{"compound": "PbRu2O6", "space_group": "No. 162", "method": "ML-r²SCAN", "maximum on-site magnetic moment [μB]": 1.26}
{"compound": "CoIr8", "space_group": "No. 139", "method": "ML-r²SCAN", "maximum on-site magnetic moment [μB]": 1.77}
{"compound": "ScMn8In7Ga4", "space_group": "P6/mmm", "method": "ML-PBEsol", "maximum on-site magnetic moment [μB]": 2.49}
{"compound": "TiNi4H", "space_group": "P4/mmm", "method": "ML-r²SCAN", "maximum on-site magnetic moment [μB]": 0.254}